Rough figures, taken from calculations and perturbed at random

Sc migration by the vacancy mechanism in CaF2 (Fm-3m) (fluorite-type, on Ca's site, paired with a vacancy of Ca, charge -1) was studied in approximate r2SCAN, where its migration barrier (in all three dimensions) equals 2.52 eV. O substituting C and migrating via a C vacancy in TaC (Fm-3m) (rock-salt) was studied in approximate r2SCAN, where its migration energy (in all three dimensions) equals 3.05 eV. Mo migration by the interstitial mechanism in GaAs (F-43m) (zinc-blende, charge +2, unpaired electrons: 2) was studied in approximate HSE06 (remark: If the spin changes on the way, to 4 unpaired electrons, the barrier in r2SCAN could be as low as 1.17 eV; If the spin changes on the way, to 4 unpaired electrons, the barrier in HSE06 could be as low as 1.20 eV), where its migration enthalpy (in all three dimensions) equals 1.18 eV. P in interstitial configuration carrying total charge +1 in ZnSe (zinc-blende) was studied in approximate r2SCAN, where its migration barrier (in all three dimensions) equals 0.08 eV. Within approximate r2SCAN, interstitial Co atoms carrying total charge 0 in BeO (wurtzite, unpaired electrons: 1) is found to have a migration barrier (within the (0 0 1) plane) of 0.72 eV. F_O with a neighbouring V_O, q = +1 in ZrSiO4 (I41/amd) (zircon-type) was studied in approximate r2SCAN (remark: At the highest saddle the closed shell isn't the lowest electronic state), where its diffusion barrier (in all three dimensions) equals 4.1 eV. Within approximate HSE06, Cl_Se with a neighbouring V_Se in the +1 charge state in WSe2 (P63/mmc) (bulk 2H) is found to have an energy barrier for diffusion (excluding formation) (within the (0 0 1) plane) of 3.5 eV. Be_i with charge +2 in SnO2 (rutile) was studied in approximate r2SCAN, where its migration barrier (along [0 0 1]) equals 0.73 eV.